Ag1 Au2 La1 (space group Fm3̄m) by ML-r²SCAN => absorptive part ε2 of the complex permittivity for 633 nm light 11.5
Ga1 Pt2 Y2 (space group Immm) by ML-r²SCAN => absorptive part ε2 of the complex permittivity for 633 nm light 13.4